# Output of a DFT surrogate for possibly hypothetical materials (not first-principles results)

crystal; space group; case; theory; remark; result
R-3 CrI3(0001) on F-43m AlSb(111)B; -; -; ML-r2SCAN+rVV10 with HSE06 band edges; -; barrier height for holes going from the film to the substrate -0.95 eV
Im-3m Mo(110) on P-3m1 MgO2H2(0001); -; -; ML-r2SCAN+rVV10 with HSE06 band edges; this method failed a lab check; n-SBH 4.30 eV
(31̄2̄1) BiScMoO₆ surface; P3̄1c; from the bulk band edges; ML-DFT (r2SCAN); -; IP 6.07 eV
Pnma NiGe(101)/Pnma YAlO₃(001); -; -; ML-r2SCAN+rVV10 with HSE06 band edges; this method failed a lab check; n-SBH 3.63 eV
In₀.₅₆₂₅Ga₀.₄₃₇₅P₀.₉₃₇₅Sb₀.₀₆₂₅/AlAs heterostructure grown on AlP₀.₅Sb₀.₅(001); -; -; ML-HSE06+SOC; this method failed a lab check; barrier height for holes going from the first layer to the second layer 0.23 eV
(Ta₂O₅)₀.₆₄(Bi₂O₃)₀.₃₆ glass; -; -; ML-r2SCAN+rVV10; a learned potential made the glass; E-modulus 73 GPa
AgCu2MnSe4; I-42m; (110) surface; ML-DFT (r2SCAN); -; work function 5.82 eV
Sr3Ga2O6; I4/mmm; (001) surface; ML-r2SCAN+rVV10; -; IP 4.26 eV
a-SiO₂/a-HfO₂ (oxide layer: 75% In + 25% Nd); -; -; ML-DFT (r2SCAN); "a learned potential made the glass; this method failed a lab check; the HfO2 is largely crystalline"; ΔV_T -0.275 V
Zn8FeHo7F40; C2; -; ML-DFT (r2SCAN); 4f levels left out; estimated energy band gap 2.46 eV
(121) Ti₄SbAsN₂ surface; Imm2; -; ML-DFT (r2SCAN); -; work function 3.95 eV
(110) FeTiF₆ surface; Fm3̄m; from the bulk band edges; ML-r2SCAN+U; -; IP 6.61 eV
amorphous Si76Ge24 oxynitride with 60% N; -; -; ML-r2SCAN with HSE06's shift; "a learned potential made the glass; this method failed a lab check"; estimated Tauc optical gap 4.25 eV
monolayer GaS/NiSi₂(110) interface; -; -; ML-r2SCAN+rVV10; -; work of adhesion W_adh for rigid separation 0.31 J/m^2
(110) YCo₃ surface; Cmcm; -; ML-DFT (r2SCAN); -; E_surf 1.66 J/m^2
YScO₂Se; P4mm; -; ML-DFT (r2SCAN); -; conduction-band effective mass 1.05 m0
BaSr₈U₃O₂₀; P3c1; -; ML-DFT (r2SCAN); -; estimated energy band gap 0.34 eV
CuSnO₃; P2₁/c; -; ML-r2SCAN and HSE06; -; electronic part of the relative permittivity (ε_el) 4.52
BaTiO3/La0.5Y0.5Sc0.5Lu0.5O3 on Ba0.5Pb0.5Sn0.5Ti0.5O3(001); -; -; an ML model of a dielectric-dependent hybrid+SOC; this method failed a lab check; barrier height for holes going from the first layer to the second layer 0.00 eV
Zn2CuSi; F-43m; -; ML-DFT (r2SCAN); -; shear modulus μ 20.6 GPa
ErVO4; I41/a; interstitial Mg; an ML model of the study of a defect (r2SCAN, against HSE06's band edges); further charges may be stable; ΔH_f of the defect at E_F = E_VBM + E_g/2 in its most favorable growth limit 0.75 eV
P4/nmm HfSiS(001)/Fm3̄m BaTe(100); -; -; ML-r2SCAN+rVV10 with HSE06 band edges; this method failed a lab check; n-SBH 1.78 eV
H₈C₁₄SeSBr₂; Pm; -; ML-r2SCAN+rVV10; -; hole effective mass m_h* 2.42 m0
CaYInTaO6; Pc; -; ML-r2SCAN+U; -; bulk modulus 147 GPa